Surrogate-model predictions

Bi(0001)/LiCl(001) interface by surrogate r2SCAN+rVV10 (remark: this method failed a lab check: a work of adhesion's change between two substrates) → W_sep 0.22 J m⁻²
cubic ZrRh₃(111) grown on monoclinic Te₂O₅(001) by surrogate r2SCAN+rVV10 (remark: this method failed a lab check: work of separation) → W_sep 1.99 J m⁻²
Cmcm ZrGe2(021) on I4/mmm Bi2O2Te(103) by surrogate r2SCAN+rVV10 (remark: this method failed a lab check: work of separation) → W_sep 1.29 J m⁻²
I4/mmm In(001) on Cmcm TiSi2(021) by surrogate r2SCAN+rVV10 → W_sep 1.4 J m⁻²
P4/mmm MnIr(110) on C2/c LaNbO4(22-1) by surrogate r2SCAN+rVV10 (remark: this method failed a lab check: work of separation) → W_sep 1.56 J m⁻²
Ca(111) on HfO2(100) (polar orthorhombic hafnia structure) by surrogate r2SCAN+rVV10 (remark: this method failed a lab check: a work of adhesion's change between two substrates) → W_sep 1.67 J m⁻²
P6/mmm YGa2(10-11) on Pmc21 AlGaN2(010) [wurtzite (10-10)] by surrogate r2SCAN+rVV10 (remark: this method failed a lab check: work of separation) → W_sep 1.82 J m⁻²
Re(0001)/Ti₂N(110) interface by surrogate r2SCAN+rVV10 (remark: this method has passed no lab check, and failed one on pairs that react) → W_sep 3.8 J m⁻²
hexagonal Ti₂AlC(0001) grown on HfO₂(100) (Pca2₁) by surrogate r2SCAN+rVV10 (remark: this method failed a lab check: work of separation) → W_sep 2.8 J m⁻²
hexagonal CdSe(0001)A grown on hexagonal WS₂(0001) by surrogate r2SCAN+rVV10 → W_sep 0.24 J m⁻²
tetragonal V₃B₂(100) grown on tetragonal Pd₄Se(110) by surrogate r2SCAN+rVV10 → W_sep 5.04 J m⁻²
Im-3m Na(100) on Fm-3m Ag(110) by surrogate r2SCAN+rVV10 → W_sep 1.28 J m⁻²
Al₃Sc(111)/RuSi(110) interface by surrogate r2SCAN+rVV10 (remark: this method has passed no lab check, and failed one on pairs that react) → W_sep 2.98 J m⁻²
hexagonal CdBr₂(0001) [4H polytype] grown on tetragonal CuInSe₂(101) by surrogate r2SCAN+rVV10 → W_sep 0.17 J m⁻²
P42/mnm RuO2(100) on F-43m CdSe(110) by surrogate r2SCAN+rVV10 (remark: this method failed a lab check: work of separation) → W_sep 0.81 J m⁻²
cubic LiF(100) grown on orthorhombic Bi₂TeO₅(100) by surrogate r2SCAN+rVV10 → W_sep 0.36 J m⁻²